Output of a DFT surrogate for materials that may not exist:

[ML-r²SCAN+rVV10] RuSe2(100) [Pa-3] with a Si(111) [Fd-3m] overlayer: shortest interfacial contact distance = 2.3 angstrom
[ML-r²SCAN+rVV10] MgSc2S4(100) [Fd-3m] with a Pd3Te2(010) [Cmcm] overlayer, coincidence cell 2: shortest interfacial contact distance = 2.3 angstrom
[ML-r²SCAN+rVV10] InSe(0001) [P63/mmc] with a SrF2(110) [Fm-3m] overlayer: shortest interfacial contact distance = 3.2 angstrom
[ML-r²SCAN+rVV10] LaCd(110) [Pm-3m] with a Li(100) [Im-3m] overlayer: shortest interfacial contact distance = 2.8 angstrom
[ML-r²SCAN+rVV10] P63/mmc Mo2GaC(0001) on P63/mmc Ta2AlC(0001): shortest interfacial contact distance = 2.7 angstrom
[ML-r²SCAN+rVV10] Hf2Si(101) [I4/mcm] with a SrTl(110) [Pm-3m] overlayer: shortest interfacial contact distance = 2.9 angstrom
[ML-r²SCAN+rVV10] Cu2ZnSiS4(110) [Pmn21] with a Ni3B(010) [Pnma] overlayer: shortest interfacial contact distance = 2.1 angstrom
[ML-r²SCAN+rVV10] ZrS3(001) [P21/m] with a HfC(100) [Fm-3m] overlayer: shortest interfacial contact distance = 2.9 angstrom
[ML-r²SCAN+rVV10] P42/nmc HfO2(001) on C2/m AlNbO4(20-1): shortest interfacial contact distance = 1.9 angstrom
[ML-r²SCAN+rVV10] Fm-3m SnTe(100) on R-3m NaRhO2(0001): shortest interfacial contact distance = 3.1 angstrom
[ML-r²SCAN+rVV10] Sr3SiO5(101) [P4/ncc] with an Ag3Sn(100) [Pmmn] overlayer: shortest interfacial contact distance = 2.1 angstrom
[ML-r²SCAN+rVV10] KLaTe2(10-14) [R-3m] with a MgCl2(0001) [P-3m1] overlayer: shortest interfacial contact distance = 3.5 angstrom
[ML-r²SCAN+rVV10] MoO2(100) [P42/mnm] with a Ca5P3O12F(0001) [P63/m] overlayer: shortest interfacial contact distance = 2.1 angstrom
[ML-r²SCAN+rVV10] K2S3(010) [Cmc21] with a NdPO4(011) [P21/c] overlayer: shortest interfacial contact distance = 2.6 angstrom
[ML-r²SCAN+rVV10] CdSe(10-10) [P63mc] with a CaF2(111) [Fm-3m] overlayer, coincidence cell 2: shortest interfacial contact distance = 2.3 angstrom
[ML-r²SCAN+rVV10] Li2O(111) [Fm-3m] with a V2O5(001) [P21/m] overlayer: shortest interfacial contact distance = 2.0 angstrom